Machine-learning estimates for possibly hypothetical materials:

ML-r²SCAN+rVV10 predicts that Te2Ti (R-3m) has an intensity reflection coefficient at 650 nm of 34 %.